Estimated by a model fitted to DFT

Q: What does ML-r²SCAN+rVV10 give for R-3c ScBO3(10-14) on I-42m Ag2BaGeS4(001)?
A: The interface separation energy is 0.45 J/m^2.

Q: What does ML-r²SCAN+rVV10 give for Fd-3m ZrMo2(111) on Pm-3m ZrRh3(111)?
A: The interface separation energy is 5.3 J/m^2.

Q: What does ML-r²SCAN+rVV10 give for a film of TaIr3(111) on LaSb(100)?
A: The interface separation energy is 2.5 J/m^2.

Q: What does ML-r²SCAN+rVV10 give for a film of ZrIr3(100) on PtTe(0001)?
A: The interface separation energy is 2.59 J/m^2.

Task: estimate the ML-r²SCAN+rVV10 result for a film of VRh3(110) on CaHCl(001) (remark: this method failed a lab check: work of separation).
Answer: interface separation energy 0.68 J/m^2

Q: What does ML-r²SCAN+rVV10 give for P63/mmc BN(0001) on F-43m ZrCoBi(110)?
A: The interface separation energy is 0.41 J/m^2.

Task: estimate the ML-r²SCAN+rVV10 result for P2/c ScTaO4(110) on P3121 GeO2(10-10).
Answer: interface separation energy 1.79 J/m^2

Task: estimate the ML-r²SCAN+rVV10 result for a film of Mo2B(001) on CoAsS(100) (remark: this method failed a lab check: work of separation).
Answer: interface separation energy 3.62 J/m^2